Estimates for ideal, clean interfaces

ScPt (111) deposited on RuB2 (100) was studied in ML-r2SCAN+rVV10, where its work of separation equals 3.68 J/m². Within ML-r2SCAN+rVV10, Pt (111) deposited on Y2Si2O7 (111) (remark: this method failed a lab check: a work of adhesion's change between two substrates) is found to have a work of separation of 0.95 J/m². Within ML-r2SCAN+rVV10, Nb(110) on Mo-ended MoB2(0001) (rhombohedral MoB2 structure) (remark: this method has passed no lab check, and failed one on pairs that react) is found to have a work of separation of 5.11 J/m². Within ML-r2SCAN+rVV10, Pm-3m Ba3SnO(110) on I-43m Pd16S7(110) is found to have a work of separation of 1.8 J/m². Within ML-r2SCAN+rVV10, Mo3Si (100) deposited on LaN (100) (remark: this method failed a lab check: work of separation) is found to have a work of separation of 2.15 J/m². Within ML-r2SCAN+rVV10, Pb (001) deposited on PtCoO2 (11−20) (remark: this method has passed no lab check, and failed one on pairs that react) is found to have a work of separation of 1.65 J/m². Within ML-r2SCAN+rVV10, YRh2 (100) deposited on CaWO4 (001) (remark: this method failed a lab check: work of separation) is found to have a work of separation of 1.59 J/m². SrCuAs (10-10) deposited on BaCeO3 (010) was studied in ML-r2SCAN+rVV10, where its work of separation equals 0.92 J/m².